{"compound": "cubic quadruple perovskite SrMn7O12", "method": "ML-r²SCAN", "bandwidth of spin-wave excitations [meV]": 126}